| compound | space group | functional | electron effective mass [m0] |
|---|---|---|---|
| AlGaCu6Hg9Te2S12 | #15 | ML-r2SCAN+rVV10 | 0.191 |
| LiTlTcCl6 | #163 | ML-r2SCAN+rVV10 | 9.5 |